1. RbLi6TaO6 [R-3m]: ML-r2SCAN ΣI_IR 8930 km/mol
2. Al2 Ca3 Ge3 O12 [I4_1/acd]: ML-r2SCAN ΣI_IR 14018 km/mol
3. Ag1 F4 Y1 [Pbcn]: ML-r2SCAN ΣI_IR 1568 km/mol
4. Mo1 O8 V1 W2 [P6_3/mmc]: ML-r2SCAN+U and HSE06 ΣI_IR 13054 km/mol
5. K3 Mo2 Na1 O8 [P-3m1]: ML-r2SCAN ΣI_IR 5629 km/mol
6. BaSrBi2O6 [P21]: ML-r2SCAN ΣI_IR 9777 km/mol
7. SrBe6N8 [Imm2]: ML-r2SCAN ΣI_IR 13162 km/mol
8. O4 Se1 Sr5 [P-31m]: ML-r2SCAN+rVV10 and r2SCAN ΣI_IR 5236 km/mol
9. Mn1 O8 Sc2 Te1 [Cmmm]: ML-r2SCAN+U and HSE06 ΣI_IR 14093 km/mol
10. Cu1 O2 Pd1 [Pmna]: ML-r2SCAN and HSE06 ΣI_IR 1358 km/mol
11. cesium tetrafluorobromate [Immm]: ML-r2SCAN ΣI_IR 1596 km/mol
12. O4 Se1 V1 [P2_1/c]: ML-r2SCAN+U+rVV10 and HSE06 ΣI_IR 4595 km/mol
13. Bi2 O1 S2 [P-1]: ML-r2SCAN+rVV10 and r2SCAN ΣI_IR 4906 km/mol
14. Ag2 Cu1 P1 Se3 Te1 [Pmn2_1]: ML-r2SCAN+rVV10 and r2SCAN ΣI_IR 937 km/mol
15. Bi2 F12 Sr1 [I4_1/acd]: ML-r2SCAN+rVV10 and r2SCAN ΣI_IR 2388 km/mol
16. KCdCl3 [Pnma]: ML-r2SCAN+rVV10 and r2SCAN ΣI_IR 636 km/mol
17. Cs1 Sc1 Se3 Zn1 [Cmcm]: ML-r2SCAN+rVV10 and r2SCAN ΣI_IR 1576 km/mol
18. Ba1 Cu1 Fe1 O5 Sc1 [P4mm]: ML-PBEsol+U ΣI_IR 7792 km/mol
19. B6 Cd5 Cu2 O18 Zn2 [P6_222]: ML-r2SCAN and HSE06 ΣI_IR 22697 km/mol
20. CaSn(SbO4)2 [C2/m]: ML-r2SCAN ΣI_IR 8098 km/mol
21. Be1 Ga8 Te16 Zn3 [P-1]: ML-r2SCAN+rVV10 and r2SCAN ΣI_IR 3559 km/mol
22. AgCdInSe3 [Cm]: ML-r2SCAN+rVV10 and r2SCAN ΣI_IR 888 km/mol
23. Al1 Ca1 Se4 Si1 [I-4]: ML-r2SCAN ΣI_IR 2208 km/mol
24. cesium cadmium chloride [Pnma]: ML-r2SCAN+rVV10 and r2SCAN ΣI_IR 623 km/mol
25. Hf2 La4 O17 V2 Zr1 [C222_1]: ML-r2SCAN ΣI_IR 31765 km/mol
26. Al1 Cu1 Se4 Si1 [I-4]: ML-r2SCAN ΣI_IR 1965 km/mol
27. Sr3Mg3Nb4Fe2O18 [R-3c]: ML-r2SCAN+U and HSE06 ΣI_IR 33832 km/mol
28. CdAlAsSe [P3m1]: ML-r2SCAN+rVV10 and r2SCAN ΣI_IR 1109 km/mol
29. Cd3 Hg2 Mg5 Se7 Te3 [R3m]: ML-r2SCAN+rVV10 and r2SCAN ΣI_IR 3438 km/mol
30. ScSbO4 [I41md]: ML-r2SCAN+U and HSE06 ΣI_IR 5762 km/mol
31. Fr1 S2 Y1 [Ima2]: ML-r2SCAN+rVV10 and r2SCAN ΣI_IR 1698 km/mol
32. Ba4SbPS [I4mm]: ML-r2SCAN+rVV10 and r2SCAN ΣI_IR 2878 km/mol